Predictions of a model fitted to DFT for materials that may not exist:

formula  space group  method  ε_s
Rb3YNb2O8  P-3m1, no. 164  ML-r2SCAN meta-GGA  12.2
luzonite-type InGa3N4  -  ML-r2SCAN meta-GGA  10.7